Machine-learning estimates, not calculations

Calculations on Hf on Al's site next to Na on Al's site in wurtzite AlN with surrogate HSE06 yield a binding energy with pair and constituents neutral of 4.57 eV. Calculations on the nearest-neighbour configuration of substitutional Ga on the B site and the P-on-B substitution in zinc-blende BN with ML-HSE06 yield a binding energy with pair and constituents neutral of 0.42 eV. Calculations on In on the Mg site beside F substituting for O in rock-salt MgO with ML-estimated HSE06 yield a charge-conserving binding energy for F_O(+1) + In_Mg(0) + 2 e⁻ → F_O–In_Mg(-1) of 1.07 eV. With ML-predicted HSE06, we obtain for the In-on-Al substitution paired with C substituting for Al at nearest-neighbour distance in α-Al2O3 a binding energy (positive if they attract) (C_Al(-3) + In_Al(-2) → C_Al–In_Al(-5)) of 2.41 eV. Calculations on Zn in place of one Cu atom beside substitutional P on the O sublattice in cuprite Cu2O with estimated HSE06 yield a binding energy for P_O(0) + Zn_Cu(+1) → P_O–Zn_Cu(+1) of 0.57 eV. Calculations on La occupying one Si site immediately neighbouring an extra Fe atom between lattice sites in zircon-type HfSiO4 with estimated HSE06 yield a binding energy (positive if they attract) (Fermi level at mid-gap) of 0.85 eV. With surrogate HSE06, we obtain for a nearest-neighbor pair of interstitial beryllium and a missing gallium atom in InGaZnO4 (P2/m) (an ordered alloy) a binding energy of the +2 complex of 1.55 eV. With ML-predicted HSE06, we obtain for Pd on Si's site next to interstitial Li in diamond cubic Si (Fd-3m) (remark: shallow levels aren't counted) a +1/0 charge-state transition energy above the VBM of 0.49 eV. With ML-HSE06, we obtain for the Li_Hf-H_i complex in polar orthorhombic HfO2 a binding energy (positive if they attract) (Fermi level at the host's own trapped hole's level) of 0.65 eV. Calculations on F on the O site paired with a O vacancy carrying total charge +3 in SiO2 (P3221) (α-quartz) with ML-r2SCAN yield a migration energy of 3.41 eV. With ML-predicted r2SCAN, we obtain for Ga_int [+3] in rutile GeO2 a migration barrier of 0.31 eV. With estimated HSE06, we obtain for the 1NN complex of a single In atom replacing Zr with Ti substituting for Zr in monoclinic ZrO2 (remark: shallow levels aren't counted) an energy of the +1/0 transition below the conduction band bottom of 4.72 eV. Calculations on C at a site normally held by Sn paired with P on the Sn sublattice at nearest-neighbour distance in rutile SnO2 with ML-estimated HSE06 yield a binding energy for C_Sn(+2) + P_Sn(+1) → C_Sn–P_Sn(+3) of 0.79 eV. Calculations on a nearest-neighbor pair of a Co interstitial and Te in place of one Si atom in 4H-SiC with estimated HSE06 yield a fixed-charge binding energy for Te_Si(0) + Co_i(-1) → Te_Si–Co_i(-1) of 0.79 eV. With ML-estimated HSE06, we obtain for substitutional In on the Be sublattice paired with an extra, interstitial Be atom in wurtzite BeO (remark: shallow levels aren't counted) a E(-1/-3) − E_VBM of 8.92 eV. With ML-predicted HSE06, we obtain for Hf replacing a Zn atom paired with a F_i interstitial in zinc-blende ZnS (F-43m) (remark: shallow levels aren't counted) a (0/-1) level measured from the valence band maximum of 2.96 eV. Calculations on the Nb_Zn-Cl_i complex in zinc-blende ZnTe with ML-HSE06 yield a reaction energy gain for Nb_Zn(-1) + Cl_i(-1) → Nb_Zn–Cl_i(-2) of 0.03 eV. Calculations on the Al_Si-As_Si complex in beta-Si3N4 (P63/m) with surrogate HSE06 yield a binding energy with pair and constituents neutral of 4.13 eV. With estimated HSE06, we obtain for a vacancy left by a missing La atom with one Lu atom in place of a host La atom as its nearest neighbour in hexagonal La2O3 (P-3m1) a binding energy, neutral complex from neutral partners of 0.31 eV. Calculations on vanadium at an interstitial site next to a Ca dopant on a Ga site in wurtzite GaN (#186) with estimated HSE06 (remark: shallow levels aren't counted) yield a transition level above valence band (+1/0) of 2.61 eV. Calculations on Si occupying one Hf site and the C-on-Zr substitution side by side in HfZrO4 (Pc) (an ordered alloy) with ML-estimated HSE06 yield a pair binding energy (C_Zr(-4) + Si_Hf(-1) → C_Zr–Si_Hf(-5)) of 0.64 eV. With estimated HSE06, we obtain for Ge on Ga's site next to interstitial F in CuAu-I ordered InGaAs2 (P-4m2) (an ordered alloy) a complex binding energy for total charge 0 of 0.38 eV. With estimated HSE06, we obtain for an Ag_Ga substitution next to interstitial F in cubic GaAs a binding energy (positive if they attract) (Ag_Ga(0) + F_i(-1) → Ag_Ga–F_i(-1)) of 0.48 eV. With ML-HSE06, we obtain for a Ge atom occupying a C site next to a Be_i interstitial in diamond (remark: shallow levels aren't counted) a +1/0 charge-state transition energy above the VBM of 3.26 eV.